Surrogate-model predictions

According to surrogate r2SCAN+rVV10, YCu5(0001) grown on indium fluoride (01-12) (remark: this method failed a lab check: work of separation) has an ideal work of separation of 1.91 J/m².
At the surrogate r2SCAN+rVV10 level, titanium silicon carbide (0001) grown on Ti3O(0001) shows an ideal work of separation of 5.65 J/m².
According to surrogate r2SCAN+rVV10, scandium monosilicide (111) grown on LuMg(110) has an ideal work of separation of 2.14 J/m².
According to surrogate r2SCAN+rVV10, vanadium diboride (10-12) grown on molybdenum monocarbide (10-10) has an ideal work of separation of 4.32 J/m².
At the surrogate r2SCAN+rVV10 level, ErMg(111) grown on barium oxide (100) (remark: this method failed a lab check: work of separation) shows an ideal work of separation of 1.28 J/m².
According to surrogate r2SCAN+rVV10, PtSb(10-11) grown on V3B4(001) has an ideal work of separation of 3.76 J/m².
According to surrogate r2SCAN+rVV10, Fm-3m Co2FeAl(110) on P213 RuSi(110) (remark: this method failed a lab check: work of separation) has an ideal work of separation of 4.18 J/m².
According to surrogate r2SCAN+rVV10, tungsten ditelluride (001) grown on RbHoO2(10-11) (remark: this method failed a lab check: work of separation) has an ideal work of separation of 0.31 J/m².
At the surrogate r2SCAN+rVV10 level, AuSn(10-10) grown on ScPt3(100) shows an ideal work of separation of 2.63 J/m².
At the surrogate r2SCAN+rVV10 level, barium iodide (101) grown on triclinic HZO(101) [baddeleyite (-101)] shows an ideal work of separation of 0.79 J/m².
According to surrogate r2SCAN+rVV10, ruthenium aluminide (110) grown on dimolybdenum carbide (010) has an ideal work of separation of 4.47 J/m².
According to surrogate r2SCAN+rVV10, scandium monoselenide (100) grown on SRO(010) has an ideal work of separation of 4.35 J/m².